compound & space group & method & valence-band spin-splitting constant [eV Å] \\
\hline
VNb$_{7}$K$_{8}$Te$_{28}$S$_{4}$ & P2, monoclinic & ML-r2SCAN + SOC & 0.1642 \\
Li$_{4}$H$_{3}$F & P6$_{3}$/mmc, hexagonal & ML-r2SCAN + SOC & 0.0000 \\
Ca$_{2}$Ba$_{3}$H$_{3}$Se$_{4}$F$_{5}$ & P1, triclinic & ML-r2SCAN + SOC & 0.1077 \\
Bi$_{2}$Be$_{2}$Ba & P-3m1, trigonal & ML-r2SCAN + SOC & 0.0000 \\
SnAl$_{2}$MgN$_{4}$ & I-42m, tetragonal & ML-r2SCAN + SOC & 0.0657 \\
C13H9ClO & P-1 & ML-r2SCAN + SOC & 0.0000 \\
BeMoO4 & C2/c & ML-r2SCAN + SOC & 0.0000 \\
KRbSr4Ac2Te8 & I41/acd & ML-r2SCAN + SOC & 0.0000 \\
Cs2PoI6 & Fm-3m & ML-r2SCAN + SOC & 0.0000 \\
Cs2Sn3 & C2/c & ML-r2SCAN + SOC & 0.0000 \\
Mg$_{3}$LaAsP$_{2}$ & P2/m, monoclinic & ML-r2SCAN + SOC & 0.0000 \\
Ag$_{2}$CaSrAs$_{2}$ & Cm, monoclinic & ML-r2SCAN + SOC & 0.2340 \\